Properties predicted by machine learning

1. rhombohedral BeCu3Si7·3H2O [R-3]: ML-r2SCAN+U+rVV10 hole mass 1.1 m_e